Machine-learning estimates for possibly hypothetical materials (not simulated directly)

ML-r2SCAN meta-GGA run on Sc10Ge2O19 (Cmc21, #36) finished: electron band mass = 1.65 m_e
ML-r2SCAN meta-GGA run on CuAgMg2 (P4/mmm, #123) finished: formation energy per atom = -0.15 eV/atom
ML-r2SCAN meta-GGA run on Mg4Al2IrRh3 (P4/mbm, #127) finished: Drude plasma energy ħΩ_p = 4.60 eV
ML-r2SCAN+rVV10 run on La4BaSn2 (I-42d) finished: G = 18.4 GPa